Machine-learning estimates for materials that may not exist (not calculations).

We ran an ML model of a dielectric-dependent hybrid+SOC on PbZr0.75Sn0.25O3/K0.5Na0.5NbO3, coherently strained to (001)-oriented SmScO3 (remark: this method failed a lab check) and found that its valence-band edge of PbZr0.75Sn0.25O3 above that of K0.5Na0.5NbO3 is 0.66 eV.